Approximate values from a learned model for materials that may not exist (not simulated directly).

compound; symmetry; method; remark; ω_max(Γ) [cm^-1]
SnKBr3; R3c; ML-r²SCAN+rVV10; without LO-TO splitting; 169
CuNiC4N4; Cmcm; ML-r²SCAN+rVV10; without LO-TO splitting; 2318
V2CaSrO7; Pnma; ML-DFT-r2SCAN; without LO-TO splitting; 988
AuLaO2; P4/mmm; ML-r²SCAN+U; without LO-TO splitting; 552
Ga6In6V2P3O27; Cmc2_1; ML-r²SCAN+U; without LO-TO splitting; 1044
Cs2SnBr6; Fm-3m; ML-r²SCAN+rVV10; without LO-TO splitting; 210
Al2DySmO6; Pmn2_1; ML-DFT-r2SCAN; without LO-TO splitting; 748
Bi3NiInMgGd4; F-43m; ML-DFT-r2SCAN; without LO-TO splitting; 195